Estimates for ideal, clean interfaces

estimated r²SCAN+rVV10 run on C2/m NbTe2(10-1) on P4/nmm ZrSiS(001) finished: W_sep = 0.4 J m-2
estimated r²SCAN+rVV10 run on NdBO₃(011) deposited on Ba₂MgWO₆(111) finished: W_sep = 1.9 J m-2
estimated r²SCAN+rVV10 run on Ni₂B(110) deposited on Zr₂Se(010) finished: W_sep = 3.7 J m-2
estimated r²SCAN+rVV10 run on WSi₂(001) deposited on KZnF₃(100) (remark: this method failed a lab check: work of separation) finished: W_sep = 1.2 J m-2
estimated r²SCAN+rVV10 run on Ca(001) on top of anti-anatase-type Mo₂N(100) (remark: this method has passed no lab check, and failed one on pairs that react) finished: W_sep = 1.9 J m-2
estimated r²SCAN+rVV10 run on cubic La(100) deposited on MnIr(112) finished: W_sep = 3.3 J m-2
estimated r²SCAN+rVV10 run on NiGe(101) deposited on AlInP₂(112) [zincblende (110)] (remark: this method failed a lab check: work of separation) finished: W_sep = 1.7 J m-2
estimated r²SCAN+rVV10 run on Pt₂Ge₃(100) deposited on FeNi(001) finished: W_sep = 3.1 J m-2
estimated r²SCAN+rVV10 run on BeSiN₂(100) deposited on RhF₃(01-12) finished: W_sep = 2 J m-2
estimated r²SCAN+rVV10 run on Ir(111) deposited on Si(100) (remark: this method failed a lab check: work of separation) finished: W_sep = 4 J m-2
estimated r²SCAN+rVV10 run on WSi₂(110) deposited on KF(100) (remark: this method failed a lab check: work of separation) finished: W_sep = 0.5 J m-2
estimated r²SCAN+rVV10 run on Pm-3m Pd3Sn(110) on P63/mmc TlInS2(10-12) (remark: this method failed a lab check: work of separation) finished: W_sep = 1.7 J m-2
estimated r²SCAN+rVV10 run on TaNi₂(110) deposited on Ru₇B₃(10-10) finished: W_sep = 5.4 J m-2
estimated r²SCAN+rVV10 run on P-3m1 Ta2C(0001) on P42/mnm TiO2(100) (remark: this method failed a lab check: work of separation) finished: W_sep = 2.5 J m-2
estimated r²SCAN+rVV10 run on LuPd(111) deposited on ThGe(100) finished: W_sep = 2.2 J m-2
estimated r²SCAN+rVV10 run on AgBr(100) deposited on Cu₂O(110) finished: W_sep = 1.1 J m-2
estimated r²SCAN+rVV10 run on Nb₃Au(111) deposited on Ru(0001) finished: W_sep = 4.9 J m-2
estimated r²SCAN+rVV10 run on Fm-3m Ag(110) on C2/m TaAs2(20-1) finished: W_sep = 1.8 J m-2
estimated r²SCAN+rVV10 run on Ti₄O₅(100) deposited on PbSe(100) (remark: this method failed a lab check: work of separation) finished: W_sep = 1.4 J m-2
estimated r²SCAN+rVV10 run on SrHg(110) deposited on CuScO₂(11-20) (remark: this method failed a lab check: work of separation) finished: W_sep = 1.5 J m-2
estimated r²SCAN+rVV10 run on PrH₂(110) deposited on BaO₂(001) (remark: this method failed a lab check: work of separation) finished: W_sep = 2.7 J m-2
estimated r²SCAN+rVV10 run on ZrTe₅(010) deposited on TiSi₂(001) (Fddd) finished: W_sep = 0.9 J m-2
estimated r²SCAN+rVV10 run on HoMg(110) deposited on SnO₂(110) (remark: this method failed a lab check: work of separation) finished: W_sep = 3.8 J m-2
estimated r²SCAN+rVV10 run on P-6m2 WN(10-12) on P6/mmm HfB2(10-11) finished: W_sep = 4.4 J m-2